Neural-network predictions for materials that may not exist (not simulated directly)

| formula | space group | case | method | remark | result |
|---|---|---|---|---|---|
| (010) Ca2OSe surface | Pmmm | - | ML-r2SCAN | - | E_vac − E_VBM 4.35 eV |
| MnTiTaO6 | P4_2nm | - | ML-r2SCAN+U | - | hole effective mass 3.7 m0 |
| Au(111) coating on rock salt-type NaF(110) | - | - | ML-r2SCAN+rVV10 | this method failed a lab check | ideal work of separation 0.51 J/m2 |
| PtSn deposited on Al2O3 | - | - | ML-r2SCAN | a learned potential made the glass; this method failed a lab check | effective work function of the metal on the dielectric 4.50 eV |
| Y4ZnSn2TeSe8 | P-1 | Se_Y | ML-HSE06 | further charges may be stable | charge-state transition level (0/-1) referenced to the VBM 0.37 eV |
| face-centered cubic gold | - | dilute Co impurity | ML-r2SCAN | - | heat of solution ΔH_sol from the pure element 0.64 eV |
| Ag2Cu9AuO6 | P-3m1 | - | ML-HSE06 | - | high-frequency dielectric constant ε∞ 5.90 |
| (011) La3Sn2Cl surface | Immm | - | ML-r2SCAN | - | surface energy 0.71 J/m2 |
| TaMoO4 | P2/c | - | ML-r2SCAN+U | without LO-TO splitting | top zone-centre optical mode 809 cm^-1 |
| LaSn3(110)/Na2PtO2(011) | - | - | ML-r2SCAN+rVV10 with HSE06 band edges | this method failed a lab check | electron Schottky barrier 1.16 eV |
| Ac2AgPO2 | P6_3/mmc | - | ML-r2SCAN | - | predicted band-gap energy 0.49 eV |
| WB/GaN(10-10) interface | - | - | ML-r2SCAN with HSE06 band edges | this method failed a lab check | electron Schottky barrier 0.87 eV |